BaSrAs2O7 (Pnma) was studied in ML-r2SCAN shifted to the HSE06 gap, where its estimated absorption threshold measured from the band-gap energy equals 0.463 eV.
Within ML-DFT (r2SCAN), a neutral barium vacancy defect in barium boride BaB4 (P6/mmm, hexagonal) (Ba-rich) is found to have a formation energy before relaxation of 3.29 eV.
Within ML-r2SCAN+rVV10 with HSE06 band edges, a film of CaMg2As2(0001) [P-3m1] on lutetium phosphate (100) [I41/amd], lattice match 2 is found to have an E_c(film) - E_c(substrate) of -1.61 eV.
Within ML-DFT (r2SCAN), the erbium tungsten germanide Er4WGe3 (I4/mcm, tetragonal) is found to have a hydrostatic bulk modulus of 92 GPa.
Within ML-DFT (r2SCAN), the Sr-Sn-Li-Ag compound Sr2SnLiAg (P4/mmm, tetragonal) is found to have a total DOS at the Fermi energy of 0.225 per eV per atom.
the thulium aluminum sulfide Tm3AlS6 (Cmc21, orthorhombic) was studied in ML-r2SCAN shifted to the HSE06 gap (remark: 4f levels left out), where its estimated absorption threshold measured from the band-gap energy equals 0.330 eV.
Within ML-r2SCAN+rVV10 shifted to the HSE06 gap, the lanthanum magnesium indium selenide La3MgInSe7 (P63, hexagonal) is found to have a birefringence at 589 nm of 0.029.
Within ML-DFT (r2SCAN), the scandium palladium arsenide Sc4Pd3As (R-3m, rhombohedral) is found to have a reflectance at 550 nm of 35.9 %.